Rough figures, taken from calculations and perturbed at random

monoclinic zirconia, La–Ge defect pair (La_Zr–Ge_Zr) by approximate HSE06 => binding energy (Ge_Zr[0] + La_Zr[0] ⇌ (Ge_Zr-La_Zr)[0], positive means attraction) 0.47 eV
quartz (silica) [P3_221, no. 154], K–C defect pair (K_i–C_Si) by approximate HSE06 => binding energy (neutral pair from neutral constituents, positive means attraction) 2.46 eV